- Ni5Ga3/Si(110) stack: ML-r²SCAN with HSE06 band edges (remark: this method failed a lab check) Schottky barrier height for electrons 0.51 eV
- glassy strontium silicon scandium aluminum oxide (Sr0.56Si0.31Sc0.1Al0.03O1.375): an ML model of a learned potential ρ 3.84 g/cc